Just to confirm, the room-temperature ML-estimated atomic volume Ω of Sc5P4S is 19.6 Å³.
AgVAs2O7 sample notes — ML-estimated atomic volume Ω should be 12.70 Å³.